amorphous Sb28Te43Se29; ML-r2SCAN+rVV10 (remark: a learned potential made the glass); density 5.6 g/cm³
Ba2Pd3SnIr4 in #115; ML-r2SCAN+rVV10; plasma frequency 3.1 eV
PbZrSe3 in P-3m1; ML-r2SCAN+rVV10; shear modulus 19 GPa
La5Si3 contact to c-BN(110); ML-DFT (r2SCAN); interface energy 2.7 J/m²
amorphous SiO2/HfO2 with a mixed-oxide dipole layer (50% Gd, 50% V, 10.9×10¹⁴ cations/cm²); ML-DFT (r2SCAN) (remark: a learned potential made the glass; this method failed a lab check; the HfO2 is largely crystalline); threshold shift -0.26 V
ZnNiVO(PO4)2 in #62; ML-r2SCAN+U; hole mass 12 m_e
hexagonal GaN(11-20)/BaSnO3(110) heterointerface; ML-r2SCAN+rVV10 with HSE06 band edges; valence offset (film less substrate) 1.6 eV
KRaBiO4 in #107; ML-DFT (r2SCAN); hole mass 4 m_e
Zn7H15N3O6 in #1; ML-r2SCAN+rVV10; hole mass 4 m_e
MnCuPd3Se10 in #164; ML-DFT (r2SCAN); resistivity at 300 K 74 μΩ cm
Mn3(PO4)2 in #14; ML-hybrid DFT (HSE06) (remark: without LO-TO splitting); top optical phonon 1147 cm⁻¹
SiO2/HfO2 (amorphous, oxide dipole layer with Cs/Nb = 75/25); ML-DFT (r2SCAN) (remark: a learned potential made the glass; this method failed a lab check; the HfO2 is largely crystalline); threshold shift -1.73 V
Y3Bi3RhAuO12 in #88; ML-DFT-PBEsol; bulk modulus 141 GPa
LaIr2 contact to InAlAs2(001); ML-r2SCAN with HSE06 band edges (remark: this method failed a lab check); electron barrier 0.3 eV
Y3Ga3PN in #13; ML-r2SCAN+rVV10; predicted band gap 0.0 eV
In4C in #164; ML-DFT (r2SCAN); resistivity at 300 K 18 μΩ cm
Sc3AgFe3Sn2 in #160; ML-DFT (r2SCAN); bulk modulus 93 GPa
Al0.8125Ga0.1875As0.75Sb0.25/InxAl1−xAs (x = 0.375) heterojunction (substrate: GaAs(001)); ML-HSE06 with spin–orbit coupling (remark: this method failed a lab check); electron barrier from the first layer into the second 0.1 eV
Pd2O2(TeO3) in #39, Pd/Te site exchange, charge: 0; ML-r2SCAN+rVV10; energy to exchange two nearby atoms 2.1 eV
WS2 monolayer/Ti3C2Cl2; ML-r2SCAN+rVV10 with HSE06 band edges (remark: this method failed a lab check); electron barrier 0.8 eV
Hg3SnTe2F6 in P-3m1; ML-r2SCAN+rVV10; mean electron mass 0.5 electron masses
a-SbTe9; ML-r2SCAN+D3 (remark: a learned potential made the glass); formation energy 0.1 eV/atom
Ta2Pt3Si3 in #108, (310) face; ML-DFT (r2SCAN); work function 4.7 eV
SiO2/HfO2 (amorphous, oxide dipole layer with Gd/Sn = 50/50); ML-DFT (r2SCAN) (remark: a learned potential made the glass; this method failed a lab check; the HfO2 is largely crystalline); threshold shift -0.23 V
EuF2 in Pnma, neutral Eu vacancy, Eu-rich; ML-DFT (r2SCAN); defect formation energy 3.7 eV
film of Ba(110) on LaGaO3(100); ML-r2SCAN+rVV10 (remark: this method failed a lab check); work of separation 1.5 J/m²
HgMg7Se4S4 in P2/m; ML-DFT (r2SCAN); bulk modulus 71 GPa
BaCaBiF in #129, Bi monovacancy (VBi); ML-DD-RSH-CAM (remark: further charges may be stable); transition level above valence band (+1/0) 1.7 eV
ZnAl2GeN4 in #121, antisite Al on the Ge sublattice (AlGe); ML-hybrid DFT (HSE06) (remark: further charges may be stable); transition level above valence band (0/-1) 0.6 eV
ordered Zn0.5Hg0.5O in #12, (100) face; ML-r2SCAN+U+rVV10; ionization potential 5.9 eV
Ac2ZnCoO6 in R-3, at 300 K; ML-r2SCAN+U; isotopically pure lattice thermal conductivity 2.4 W/(m K)
Cd3Fe/a-ZrO2 stack; ML-DFT (r2SCAN) (remark: a learned potential made the glass); unrelaxed work of separation 0.5 J/m²